Compound & Theory & Remark & Mass density [g/cm³] \\
\hline
a-Hf–Al–Sc–O–N (28.1 at.% Hf, 6.8 at.% Al, 2.6 at.% Sc, 46.9 at.% O and 15.6 at.% N) & ML-r2SCAN+rVV10 & a learned potential made the glass & 8.6 \\
amorphous Te70Ge30 oxide & ML-r2SCAN+rVV10 & a learned potential made the glass & 5.2 \\
a-Ga$_{30.8}$La$_{9.2}$O$_{60}$ & ML-r2SCAN+rVV10 & a learned potential made the glass & 5.5 \\
amorphous Zn69Li18In13 oxide & ML-r2SCAN+rVV10 & a learned potential made the glass & 5.4 \\
TaP metallic glass (atomic ratio Ta:P = 78:22) & ML-r²SCAN & a learned potential made the glass & 14.5 \\
amorphous Si38B34K28 oxide & ML-r2SCAN+rVV10 & a learned potential made the glass & 2.1 \\
a-Si–Y–B–O–N (25.3 at.% Si, 8.2 at.% Y, 7.4 at.% B, 29.6 at.% O and 29.6 at.% N) & ML-r2SCAN+rVV10 & a learned potential made the glass & 3.2 \\
a-B–Bi–O–N (38.3 at.% B, 6.2 at.% Bi, 32.7 at.% O and 22.7 at.% N) & ML-r2SCAN+rVV10 & a learned potential made the glass & 3.3 \\